* Sr2AuGe2 (C2/m): ML-r2SCAN σ_abs/V for a small spherical nanoparticle in water at λ = 400–700 nm 15.0 μm²/μm³
* Y3Bi5O12 (I213): ML-HSE06 estimated smallest direct gap 3.87 eV
* filled skutterudite NdFe4P12: ML-r2SCAN C44 122.6 GPa
* SnS(100) [Pnma] with a RbCl(100) [Fm-3m] overlayer: ML-r2SCAN+rVV10 with HSE06 band edges conduction band step from the substrate to the film 2.44 eV
* EuNi2 (Imma): ML-r2SCAN speed of sound (transverse waves) 2.01 km s⁻¹
* Ca2Tc3O8 (C2/m): ML-r2SCAN shifted to the HSE06 gap maximum theoretical PV efficiency for a 0.5-micrometer-thick absorber (direct absorption only) 4.4 %
* C8H8Cl4N4Pt (Cmce): ML-r2SCAN+rVV10 shifted to the HSE06 gap n_∞ 1.87
* CaAl2S4 (C2/m): ML-r2SCAN vibrational contribution to the free energy at 200 K 32.4 meV/atom